Machine-learning estimates, not calculations

Compound & Functional & Remark & Ideal work of separation [J/m²] \\
\hline
C2/m CuAl(001) on P42/mnm CoGa3(100) & ML-estimated r²SCAN+rVV10 & - & 2.7 \\
orthorhombic Ag$_{2}$SeO$_{4}$(001)/rhombohedral RbTmO$_{2}$(0001) interface & ML-estimated r²SCAN+rVV10 & - & 0.5 \\
P63/mmc Co(0001) on I41/amd Mg2NF(100) & ML-estimated r²SCAN+rVV10 & this method failed a lab check: work of separation & 1.6 \\
hexagonal WC(10$\bar{1}$0)/fcc Pd(111) interface & ML-estimated r²SCAN+rVV10 & - & 4.3 \\
bcc K(111)/cubic ZrO$_{2}$(111) interface & ML-estimated r²SCAN+rVV10 & this method failed a lab check: work of separation & 0.6 \\
α-W(111)/tetragonal Ta$_{2}$Si(101) interface & ML-estimated r²SCAN+rVV10 & - & 5.1 \\
LiCoO₂(10-14) grown on Si(100) & ML-estimated r²SCAN+rVV10 & - & 2 \\
cubic Nb$_{3}$Sn(110)/half-Heusler LiAlSi(110) interface & ML-estimated r²SCAN+rVV10 & this method failed a lab check: work of separation & 3.3 \\
cubic MgTe$_{2}$(110)/pyrochlore Lu$_{2}$Sn$_{2}$O$_{7}$(110) interface & ML-estimated r²SCAN+rVV10 & - & 1 \\
cubic V$_{3}$Sb(110)/cubic NaBr(110) interface & ML-estimated r²SCAN+rVV10 & this method failed a lab check: work of separation & 0.8 \\
R32 Ni3S2(21-31) on Im-3m Cr(110) & ML-estimated r²SCAN+rVV10 & - & 3.2 \\
tetragonal Bi$_{2}$O$_{2}$Te(112)/trigonal MgI$_{2}$(0001) interface & ML-estimated r²SCAN+rVV10 & - & 0.2 \\